Surrogate-model predictions

crystal	symmetry	case	functional	remark	result
polar orthorhombic HfO2	-	Fe diffusing interstitially, q = 0	estimated r2SCAN meta-GGA	-	migration barrier 1.43 eV
β-Ga2O3	C2/m, #12	Cu(Ga)–In(Ga)	surrogate HSE06 hybrid DFT	-	pairing energy ((Cu(Ga)-In(Ga))⁺² from Cu(Ga)⁺¹ + In(Ga)⁰ + h⁺, energy released on pairing) -0.04 eV
ZnSe	-	Nb(Zn)–S(Se)	ML-predicted HSE06 hybrid DFT	-	pairing energy (neutral pair from neutral constituents, energy released on pairing) 0.22 eV
θ-Al2O3	C2/m	Mg on Al's site next to Mn on Al's site	estimated HSE06 hybrid DFT	-	pairing energy ((Mg(Al)-Mn(Al))⁰ from Mg(Al)⁻¹ + Mn(Al)⁺¹, energy released on pairing) 0.64 eV
cubic Y2O3	-	K(i)–N(i)	surrogate HSE06 hybrid DFT	-	pairing energy (neutral pair from neutral constituents, energy released on pairing) 3.42 eV
GaSb	-	Sn(Ga)–Te(Sb)	ML-HSE06 hybrid DFT	-	pairing energy ((Sn(Ga)-Te(Sb))⁺² from Sn(Ga)⁺¹ + Te(Sb)⁺¹, energy released on pairing) -0.31 eV
wurtzite GaN	P63mc	C on N's site next to interstitial F	ML-predicted HSE06 hybrid DFT	-	pairing energy ((C(N)-F(i))⁻² from C(N)⁻¹ + F(i)⁻¹, energy released on pairing) -0.46 eV
ZnO	-	As diffusing interstitially, q = +1	ML-predicted r2SCAN meta-GGA	-	migration barrier 0.73 eV
HfSiO4	I41/amd, #141	C(O)–Ta(Hf)	ML-HSE06 hybrid DFT	-	pairing energy ((C(O)-Ta(Hf))⁻⁵ from C(O)⁻² + Ta(Hf)⁻³, energy released on pairing) -1.25 eV
β-SiC	-	I(Si)–In(Si)	ML-HSE06 hybrid DFT	shallow levels aren't counted	E(+2/+1) - E_VBM 1.29 eV
ZnTe	-	Ru diffusing interstitially, q = +2	surrogate r2SCAN meta-GGA	-	migration barrier 1.07 eV
monoclinic ZrO2	P21/c, #14	C(Zr)–Li(Zr)	ML-predicted HSE06 hybrid DFT	shallow levels aren't counted	E(-3/-5) - E_VBM 4.73 eV
Si	-	Sb(Si)–Se(Si)	ML-predicted HSE06 hybrid DFT	-	pairing energy ((Sb(Si)-Se(Si))⁺¹ from Sb(Si)⁺¹ + Se(Si)⁰, energy released on pairing) 0.65 eV
cubic BAs	-	Ga(B)–Cl(i)	estimated HSE06 hybrid DFT	-	pairing energy (neutral pair from neutral constituents, energy released on pairing) 0.27 eV
CdTe	-	vacancy-mediated S diffusion on the Te sublattice, q = +2	surrogate HSE06 hybrid DFT	-	migration barrier 1.16 eV
bixbyite In2O3	Ia-3	C on In's site next to Na on In's site	ML-estimated HSE06 hybrid DFT	-	pairing energy ((C(In)-Na(In))⁺² from C(In)⁺² + Na(In)⁰, energy released on pairing) 1.54 eV
low quartz (SiO2)	-	I(O)–P(O)	estimated HSE06 hybrid DFT	shallow levels aren't counted	E(+1/0) - E_VBM 3.23 eV
β-Si3N4	P63/m	Si on N's site next to interstitial Fe	surrogate HSE06 hybrid DFT	shallow levels aren't counted	E(+1/0) - E_VBM 2.9 eV
rhombohedral perovskite LaAlO3	-	Si(Al)–Ni(i)	ML-HSE06 hybrid DFT	-	pairing energy ((Si(Al)-Ni(i))⁺⁴ from Si(Al)⁺¹ + Ni(i)⁺³, energy released on pairing) -0.35 eV
cuprite Cu2O	-	Ba diffusing interstitially, q = +2	estimated HSE06 hybrid DFT	-	migration barrier 0.5 eV
rhombohedral LiTaO3	-	Sn diffusing interstitially, q = +4	ML-estimated HSE06 hybrid DFT	-	migration barrier 3.22 eV
GaAs	-	Ga(As)–Y(Ga)	estimated HSE06 hybrid DFT	shallow levels aren't counted	E_CBM - E(-1/-2) 0.45 eV
zinc-blende BN	-	Pt diffusing interstitially, q = +2	estimated r2SCAN meta-GGA	-	migration barrier 2.05 eV
wurtzite BeO	P63mc	Cl on O's site next to W on Be's site	ML-predicted HSE06 hybrid DFT	-	pairing energy (Fermi level at the conduction band minimum, energy released on pairing) 1.83 eV
zinc-blende GaP	F-43m	Li on Ga's site next to S on P's site	estimated HSE06 hybrid DFT	-	pairing energy ((Li(Ga)-S(P))⁻¹ from Li(Ga)⁻² + S(P)⁺¹, energy released on pairing) 1.32 eV
ZrSiO4	I41/amd	Fe on Zr's site next to Mg on Zr's site	ML-HSE06 hybrid DFT	-	pairing energy ((Fe(Zr)-Mg(Zr))⁻³ from Fe(Zr)⁻¹ + Mg(Zr)⁻², energy released on pairing) -0.52 eV
diamond-cubic Ge	Fd-3m	vacancy of Ge next to interstitial Cu	ML-predicted HSE06 hybrid DFT	shallow levels aren't counted	E(0/-1) - E_VBM 0.16 eV
InP	-	Li(In)–Sc(In)	surrogate HSE06 hybrid DFT	-	pairing energy ((Li(In)-Sc(In))⁻¹ from Li(In)⁻¹ + Sc(In)⁰, energy released on pairing) 0.05 eV
rutile SnO2	-	In(Sn)–Si(O)	estimated HSE06 hybrid DFT	-	pairing energy (neutral pair from neutral constituents, energy released on pairing) 2.68 eV
garnet Y3Al5O12	-	Ru diffusing interstitially, q = +2	ML-r2SCAN meta-GGA	-	migration barrier 1.3 eV
AlN	-	Se(N)–V(Al)	ML-HSE06 hybrid DFT	shallow levels aren't counted	E(-1/-2) - E_VBM 2.67 eV
hexagonal La2O3	P-3m1	Se on O's site next to Zn on La's site	estimated HSE06 hybrid DFT	shallow levels aren't counted	E(+7/+5) - E_VBM 0.31 eV